Surrogate-model predictions for known or invented materials (not calculations):

Ca6LaFe2Ge5 in I4/mmm | ML-r2SCAN | predicted bandgap: 0.00 eV
cubic LiAl5Se8 in F-43m, #216 | ML-DD-r2SCANH with spin-orbit coupling | predicted bandgap: 2.39 eV